Predictions of a model fitted to DFT for known or invented materials

## amorphous Nb50La27Zr23 oxide
ML-r2SCAN+rVV10 results
remark: a learned potential made the glass
density ρ: 5.31 g/cc

## melt-quenched amorphous Ta0.76Ba0.24O2.14
ML-r²SCAN results
remark: a learned potential made the glass
DC dielectric constant: 16.8

## amorphous Ga54Ta35Sc11 oxynitride with 20% N
an ML model of a learned potential results
density ρ: 5.73 g/cc

## Hf3WC4 (space group I4/mmm), (001) surface
ML-BEEF-vdW, on RPBE's structures results
adsorption energy ΔE_H calculated with the BEEF-vdW functional: -0.05 eV

## MoP(0001) [P-6m2] on a GeTe(111) [Fm-3m] substrate
ML-r2SCAN+rVV10 with HSE06 band edges results
remark: this method failed a lab check
φBn: 0.13 eV

## Mg7Nb18O36 (space group P-3m1)
ML-r²SCAN results
predicted bandgap: 0.57 eV

## PrHg(110) [Pm-3m]/TaN(10-10) [P-62m] interface
ML-r2SCAN+rVV10 results
remark: this method failed a lab check
work of separation W_sep: 3.08 J m⁻²

## YO2 (space group C2/m)
ML-HSE results
high-frequency dielectric constant: 3.62

## Y24Zn6Cr4Fe2Pt3 (space group P4mm)
ML-r²SCAN results
B0: 58 GPa

## P42/mnm IrO2(110) on Pnma YCrO3(100)
ML-r2SCAN+rVV10 with HSE06 band edges results
remark: this method failed a lab check
φBn: 2.64 eV

## Zr2Ni2In(221) slab (space group P4/mbm)
ML-r²SCAN results
work function Φ: 3.90 eV

## melt-quenched amorphous B0.57Ca0.29Fe0.14
ML-r²SCAN results
remark: a learned potential made the glass
density ρ: 3.08 g/cc